Surrogate-model predictions

ML-predicted r2SCAN+rVV10 gives Co<sub>2</sub>MnGa(100) on top of Si(110) (remark: this method failed a lab check: work of separation) a work of separation (WoS) of 3.75 J/m^2. ML-predicted r2SCAN+rVV10 gives CoGe<sub>2</sub>(111) on top of ZrTe<sub>2</sub>(0001) a work of separation (WoS) of 0.5 J/m^2.